Surrogate-model predictions

ML-predicted r²SCAN+rVV10 predicts that L12 NbIr3 (100) deposited on cubic Mo3Ge (100) has a separation work of 4.75 J m⁻². ML-predicted r²SCAN+rVV10 predicts that rhombohedral Pd20Te7 (01-12) deposited on monoclinic CuAl (001) has a separation work of 3.09 J m⁻². ML-predicted r²SCAN+rVV10 gives R-3c LaCuO3(11-20) on I-42d CuAlS2(110) (remark: this method failed a lab check: work of separation) a separation work of 1.9 J m⁻². ML-predicted r²SCAN+rVV10 gives cubic V3Sn (100) deposited on cubic In2O3 (100) (remark: this method failed a lab check: work of separation) a separation work of 3.39 J m⁻².